Calculated results with some random noise added

{"formula": "HfZrO4", "sg": "Pc", "case": "Mg on Hf's site next to Y on Zr's site, an ordered alloy", "xc": "approximate DFT-HSE06", "remark": "the host may rearrange around Mg_Hf–Y_Zr(+1); the host may rearrange around Mg_Hf–Y_Zr(0)", "charge-state transition level (+1/0) under the CBM [eV]": 4.73}
{"formula": "4H-silicon carbide", "case": "complex of a vanadium-on-Si substitution and a F-on-C substitution", "xc": "approximate DFT-HSE06", "remark": "F_C–vanadium_Si(+4) may not be converged", "Eb (EF at the VBM, positive means attraction) [eV]": 0}